Machine-learning estimates, not calculations

crystal	method	work of separation [J/m2]
TbHg(100) (Pm-3m)/nickel antimonide (10-10) (P63/mmc) junction	ML-predicted r2SCAN+rVV10	2.68